Surrogate-model predictions

We ran ML-estimated r²SCAN+rVV10 on cubic RuGe (110) on tetragonal InGaAs2 (112) [zincblende (110)] and found that its work of separation per unit area is 1.27 J m-2.
We ran ML-estimated r²SCAN+rVV10 on hexagonal CrSi2 (10-10) on rhombohedral double perovskite Ba2BiSbO6 (11-20) and found that its work of separation per unit area is 2.45 J m-2.
When 413 MAX phase AlTi4N3 (0001) on orthorhombic YAlO3 (110) is calculated with ML-estimated r²SCAN+rVV10 (remark: this method failed a lab check: work of separation), the work of separation per unit area is 2.31 J m-2.
When cubic ZrMo2 (111) on hexagonal BeO (0001)A is calculated with ML-estimated r²SCAN+rVV10 (remark: this method failed a lab check: work of separation), the work of separation per unit area is 2.91 J m-2.
When L12 VRh3 (111) on fluorite-type PtIn2 (110) is calculated with ML-estimated r²SCAN+rVV10, the work of separation per unit area is 3.07 J m-2.
When cubic Ir (110) on trigonal CaMg2Bi2 (0001) is calculated with ML-estimated r²SCAN+rVV10 (remark: this method failed a lab check: work of separation), the work of separation per unit area is 2.81 J m-2.
When pyrite-type PdAs2 (110) on NaCl-type TbAs (100) is calculated with ML-estimated r²SCAN+rVV10, the work of separation per unit area is 1.07 J m-2.
We ran ML-estimated r²SCAN+rVV10 on tetragonal Ba2ZrO4 (001) on cubic SrCl2 (111) and found that its work of separation per unit area is 0.3 J m-2.
We ran ML-estimated r²SCAN+rVV10 on B2 NdCd (111) on rhombohedral Ni3C (11-23) and found that its work of separation per unit area is 3.39 J m-2.
When TiO2 (112) (I41/amd) on orthorhombic Rh2O3 (100) is calculated with ML-estimated r²SCAN+rVV10, the work of separation per unit area is 2.03 J m-2.
We ran ML-estimated r²SCAN+rVV10 on Fm-3m ZrN(100) on Pm-3m LaSn3(110) and found that its work of separation per unit area is 1.43 J m-2.
We ran ML-estimated r²SCAN+rVV10 on Pnma PtGe(001) on Pnma Ni2Ge(100) and found that its work of separation per unit area is 2.24 J m-2.